Machine-learning estimates, not calculations

{"formula": "ScAl3 (110) [Pm-3m]/Ta2C (0001) [P-3m1]", "xc": "ML-r²SCAN+rVV10", "W_sep [J/m2]": 3.65}
{"formula": "NbIr3 (110) [Pm-3m]/Nb2Se (100) [C2/m]", "xc": "ML-r²SCAN+rVV10", "W_sep [J/m2]": 3.64}
{"formula": "PtTe2 (0001) [P-3m1]/Ni3Sn4 (001) [C2/m]", "xc": "ML-r²SCAN+rVV10", "W_sep [J/m2]": 0.99}
{"formula": "Sr-terminated cubic perovskite-structured SrMoO3 (001)/Ni (001) interface", "xc": "ML-r²SCAN+rVV10", "remark": "this method has passed no lab check, and failed one on pairs that react", "W_sep [J/m2]": 1.47}